Learned estimates of DFT results for real and hypothetical materials (not calculations):

Sr₃AgSbO₆ [R-3c] was studied in ML-r²SCAN (remark: without LO-TO splitting), where its highest Γ-point phonon frequency equals 641 cm-1.
Sn₅TeO₄ [Cc] (temperature: 300) was studied in ML-r2SCAN+rVV10, where its direction-averaged phonon thermal conductivity of the isotopically pure crystal at 300 K from the Boltzmann transport equation with r2SCAN equals 1.65 W/(m K).
Within ML-r²SCAN, Sc₂₀Cu₉Ru₅Au₆ [P4/mmm] is found to have a predicted bandgap of 0.00 eV.
Within ML-HSE, YAg(HfO₃)₂ [C2/c] is found to have an ε_∞ of 3.70.
Within ML-r2SCAN+D3, amorphous germanium-antimony-tellurium (27 at.% Ge, 11 at.% Sb and 62 at.% Te) (remark: a learned potential made the glass) is found to have a formation energy per atom (ΔE_f) of 0.04 eV/atom.
the In₀.₁₈₇₅Al₀.₈₁₂₅As₀.₇₅P₀.₂₅/Si₁₋ₓGeₓ (x = 0.375) heterojunction on GaAs(110) was studied in ML-HSE06 + spin-orbit coupling (remark: this method failed a lab check), where its band offset VBM(In₀.₁₈₇₅Al₀.₈₁₂₅As₀.₇₅P₀.₂₅) − VBM(Si₀.₆₂₅Ge₀.₃₇₅) equals -0.68 eV.
Within ML-r2SCAN+U, Hf₂WO₇ [P-1] is found to have an average electron effective mass of 2.30 m_e.
the (151) SnSb₃ surface [Cmmm] was studied in ML-r2SCAN+rVV10, where its work function φ equals 4.36 eV.
Sc₂Ni₃ [Cmce] was studied in ML-r²SCAN, where its plasma frequency ω_p equals 2.91 eV.
Within ML-r²SCAN, titanium niobium phosphate [R3c] (temp. 300 K) is found to have an isotopically pure κ_ph of 1.41 W/(m K).
Cs₃K₇BaSb₄ [R3m] (temp. 300 K) was studied in ML-r²SCAN, where its isotopically pure κ_ph equals 0.39 W/(m K).
amorphous As9Se56Te35 was studied in ML-r2SCAN+rVV10 (remark: a learned potential made the glass), where its mass density ρ_m equals 4.93 g cm⁻³.